Estimates, from a fitted model

# ML-estimated band gap [eV]; ML-estimated hardness H [GPa]; ML-estimated highest phonon frequency [cm⁻¹]
NaCsMoO4 is 4.43, 2.16, 909
Hg3AsSe3.99S0.01I is 2.14, 0.83, 287
Ga2Bi3Ag3S9 is 1.50, 1.44, 352
Cu2.4CdIn0.6Se4 is 0.88, 1.68, 225
Rb3Ga3Si7Se20 is 2.73, 2.87, 493
NaTlSe2 is 1.52, 0.75, 212
As0.1P0.9 is 0.39, 4.29, 490
InGaSe3 is 2.12, 2.82, 284
KAuSe1.98S0.02 is 1.37, 0.83, 239
Ag15HgSbAs2S15 is 1.77, 1.01, 372
Cu0.84Ni0.16O is 1.51, 4.59, 590
BaAuPF10 is 3.90, 1.74, 881
KHo0.99Ga0.01F4 is 10.54, 1.54, 437
Ba0.1Ca0.9F2 is 11.04, 1.80, 373
KLa0.3Y0.7Te2O6 is 3.71, 3.35, 768
CsPb0.15Ge0.85I3 is 1.54, 0.66, 166
In2Sn0.1Ge0.9Te is 0.44, 2.02, 235
Cu2ZnSn0.24Ge0.76S4 is 1.96, 3.77, 387
Cs1.9Rb0.1Co3I8 is 2.31, 1.00, 217
WS0.7Se1.3 is 1.77, 4.83, 414
Mn0.8Zn0.2GeN2 is 2.69, 10.7, 815
CsCuF3 is 3.39, 2.09, 518
Ba3Al1.5Ga0.5TeO9 is 3.92, 9.4, 766
Sr2CoAg2(SO)2 is 1.81, 2.78, 509